Estimates, from a fitted model

ML-estimated Debye θ [K]
Yb4Ni8Pb: 239
PdBi3: 129
Ti0.74Ta0.26: 206
LuAu2: 219
EuCoSi3: 392
In2SiO5: 464
SrPtSn3: 199
BaSmSn2O6 (No. 26): 459
Sr0.7Ca0.3Cu1.86P2 (I4/mmm): 326
CaAlNi2: 336
Ba2MgCu2Mo2O2: 256
BaGa2Zn2 (No. 164): 259
LaCu0.4Te1.8Ga0.2: 214
CaAs3SeO9: 356
Te4Rh2O: 212
Tb2Ni7Sn3: 290